In2S3 (R3m, #160), (11-23)-oriented surface; ML-r2SCAN+rVV10; ionisation energy: 6.42 eV